Q: What does ML-HSE06+SOC give for an In0.0625Al0.1875Ga0.75N/AlGaN (87.5% Al) heterostructure grown on GaN(0001) (remark: this method failed a lab check)?
A: The electron barrier from the first layer into the second is 1.1 eV.